Estimates, from a fitted model

For each compound: ML-estimated band-gap energy [eV]; ML-estimated thermal conductivity [W/(m K)]
K2Sn0.8In0.2I5.89: 1.4 0.379
Cs2FeSe2: 1.8 0.85
Al0.14Cd0.9Sb0.1Te0.86: 1.4 1.07
Fe2SeCl2O11: 2.7 2.38
LiNaCoO2: 2.2 3.19
Li0.2Zn0.6Ge1.4Ga0.8N3: 3.2 14.5
AuC2H6TeCl3: 2.5 1.07
SrAl2Zn3S7: 3.6 1.23
FeP0.25Sb0.75Se3: 0.77 1.68
CuGa0.9In0.1Se2: 1.6 3.95
Eu3As5Se12: 1.1 0.91
AgGa0.8In0.2S2: 2.5 0.80
ZnH3CN3: 4.5 2.72
Mo2Ni3Ge3O12: 2.3 4.36
BiH5S2O8 (P2_12_12_1, No. 19): 4.1 1.21
SrAl2GeSe6: 2.5 0.73